{"compound": "Tl2SnAs2O6", "space_group": "P-3m1", "system": "Tl migration by the vacancy mechanism, charge: 2, path: the easiest", "method": "ML-HSE06 on a learned potential's paths", "activation energy for migration [eV]": 0.71}
{"compound": "Ge4Ni3O12Ra", "space_group": "I4mm, No. 107", "system": "O vacancy migration, ion charge: -2, path: the easiest", "method": "ML-HSE06 on a learned potential's paths", "activation energy for migration [eV]": 0.86}
{"compound": "GeMgS4V2", "space_group": "I-42m, No. 121", "system": "migration of the vanadium interstitial, ion charge: 1, path: the easiest", "method": "ML-r2SCAN on a learned potential's paths", "activation energy for migration [eV]": 0.92}
{"compound": "AsMg3S4", "space_group": "Pmn21, No. 31", "system": "Mg vacancy migration, ion charge: 1, path: the easiest", "method": "ML-r2SCAN on a learned potential's paths", "activation energy for migration [eV]": 0.67}
{"compound": "AsBaIr", "space_group": "P213, No. 198", "system": "Ba vacancy migration, path: the easiest", "method": "ML-r2SCAN on a learned potential's paths", "activation energy for migration [eV]": 1.37}
{"compound": "Co5Ir", "space_group": "Cm, No. 8", "system": "Ir vacancy migration, path: the easiest", "method": "ML-r2SCAN on a learned potential's paths", "activation energy for migration [eV]": 1.98}
{"compound": "O8Pb2Ti3", "space_group": "C2/m, No. 12", "system": "migration of the Pb interstitial, ion charge: 2, path: the easiest", "method": "ML-r2SCAN+rVV10 on a learned potential's paths", "activation energy for migration [eV]": 0.39}
{"compound": "PtS4U2", "space_group": "Fdd2, No. 43", "system": "migration of the Pt interstitial, ion charge: 1, path: the easiest", "method": "ML-HSE06 on a learned potential's paths", "activation energy for migration [eV]": 0.52}
{"compound": "Br8Cl4K6Pd3", "space_group": "P4/mmm, No. 123", "system": "K vacancy migration, ion charge: 1, path: the easiest", "method": "ML-HSE06 on a learned potential's paths", "activation energy for migration [eV]": 0.53}
{"compound": "BaZrSeO6", "space_group": "P-31c", "system": "Ba migration by the vacancy mechanism, charge: 2, path: the easiest", "method": "ML-HSE06 on a learned potential's paths", "activation energy for migration [eV]": 1.74}
{"compound": "CoLa2O5", "space_group": "P-1, No. 2", "system": "migration of the Co interstitial, ion charge: 2, path: the easiest", "method": "ML-r2SCAN on a learned potential's paths", "activation energy for migration [eV]": 0.86}
{"compound": "BaO6V2", "space_group": "Pbam, No. 55", "system": "Ba vacancy migration, ion charge: 2, path: the easiest", "method": "ML-HSE06 on a learned potential's paths", "activation energy for migration [eV]": 2.01}